CoSn (space group P6_3/mmc), Co diffusing interstitially, path: the easiest by ML-r2SCAN on a learned potential's paths → migration barrier 1.20 eV
SrAu2Ga2 (space group I4/mmm), vacancy-mediated Sr self-diffusion, path: the easiest by ML-r2SCAN on a learned potential's paths → migration barrier 2.30 eV
Sr11Ge4Bi2H6N6 (space group Pm-3m), H diffusing interstitially, ion charge: 1, path: the easiest by ML-r2SCAN on a learned potential's paths → migration barrier 0.60 eV
cadmium germanium diphosphide (space group I-42d), Cd diffusing interstitially, ion charge: 2, path: the easiest by ML-r2SCAN on a learned potential's paths → migration barrier 0.22 eV